Read every value below as a machine-learned estimate of what the stated method would give, not as a calculation or measurement. Some random noise has been added.

The short answer is that the ML-predicted HSE complex binding energy (> 0 is attractive) for neutral pair from neutral constituents for boron at an interstitial site next to cobalt at the silicon position in zinc blende Si0.5Ge0.5 (an ordered alloy) is 2.6 eV.
The ML-predicted HSE number for the attachment energy (one extra neutral interstitial joining a neutral cluster, positive if bound) of a vacant site bordered by one N in substitutional positions in diamond cubic elemental silicon (Fd-3m, No. 227) with a single Nb interstitial attached is 3.62 eV.
If you need the interstitial trapping energy (energy before capture minus energy after, neutral charge states throughout) for a single N interstitial trapped by the Te3V complex in diamond-cubic Ge (Fd-3m), ML-predicted HSE gives 1.6 eV.
We report the ML-predicted HSE E_b (positive if bound) for neutral pair from neutral constituents for a chromium–phosphorus defect pair (Cr_Ge–P_Ge) in Ge as about 1.7 eV.
Using ML-predicted HSE, we find that the E_b for neutral pair from neutral constituents (energy released on pairing) for Ca on Ge's site next to interstitial B in diamond-cubic Ge (Fd-3m) is about 3.7 eV.
The ML-predicted HSE data give the attachment energy (one extra neutral interstitial joining a neutral cluster, positive if bound) for a vacant site bordered by four Se in substitutional positions in Si with the vanadium interstitial attached as 0.4 eV.
